Estimates, from a fitted model

# ML-estimated index n; ML-estimated highest phonon frequency [cm⁻¹]; ML-estimated point of fusion [K]; ML-estimated Young's modulus [GPa]; ML-estimated volume per atom [Å^3]
LiBrO3: 1.71 823 567 48.0 13.27
KZnP3O9: 1.53 1260 1082 59 14.37
NaAlH8N4: 1.57 3460 610 39.4 9.58
Na2CuCl4: 1.64 335 647 24.4 22.6
CsBa1.7Sr2Mg0.3F9: 1.47 435 1295 57 18.46
Sm4Te3O10F6: 1.82 741 1448 100 14.34
Zn0.9312Cu0.0388Mg0.014Fe0.01Ca0.006CO3: 1.79 1502 1126 129 9.62
KAlGeO4 [P6_3, hexagonal]: 1.58 938 1534 75 15.11
CaH4O6Se: 1.56 2499 712 44.3 10.94
KAlTiO4: 1.67 943 1549 73 15.73
Li13Nb4N10Br3: 2.21 884 1309 89 13.57
BeTmIrO4(OH): 2.16 1797 1454 153 9.97
Sr5MoO8: 1.99 706 2087 131 15.25
Cs5GeSb3: 2.93 225 842 16.3 44.0
K2CaS2O8: 1.53 1165 1133 52 14.26
Ca2MgAs2(H2O5)2: 1.68 2086 1147 109 10.45
BrCl: 2.08 414 219 11.9 30.6
Sr4IrSn3O12: 2.12 754 1903 159 13.17
Na8TiO6: 1.70 575 1259 85 13.53
Ba0.54Ca0.46SnO3: 2.00 765 2095 225 13.28